Q: What does ML-r2SCAN give for CeIn3O6 [R-3]?
A: The plasma energy is 1.27 eV.